Neural-network predictions for known or invented materials (not first-principles results):

[ML-r²SCAN+rVV10 with HSE06 band edges] cubic GeTe(110)/monoclinic Ga2Se3(010) heterointerface: ΔE_c (GeTe relative to Ga2Se3) = -0.56 eV
[ML-r2SCAN] Mn3CoMo3Pd4Pt11 (F-43m): RMS Fermi velocity = 2.82 ×10⁵ m/s
[ML-r²SCAN+U] OsPdO3(01-12) slab (R-3): position of filled surface states above the valence band edge = 0.149 eV
[ML-r²SCAN shifted to the HSE06 gap] Cu2TiO5 (Cmcm): direct optical absorption onset E_onset at 10 μm⁻¹ = 2.24 eV